Estimates, from a fitted model

# ML-estimated enthalpy of formation [eV/atom]; ML-estimated melting point [K]
CrO: -1.94 2310
Ta3O4: -2.48 2320
BaAg6Se4: -0.56 1259
In1.91Sn0.09O3.021: -1.89 1976
Al2Sn2O7: -2.57 1992
MgLu4O7 (C2/c, No. 15): -3.73 2489
Cs3FeO3: -1.62 1039
DyGe2BiSb2: -0.44 996
TbGdO3: -3.82 2456
NaCs2F3: -2.90 884
SrRh2O4: -1.67 1862
CrAlO3: -2.91 2409
RhAu5: 0.05 1220
SrPdCl6: -1.41 652
Pb4Cu3: 0.04 669
F15MnRb2Sc3: -3.66 1109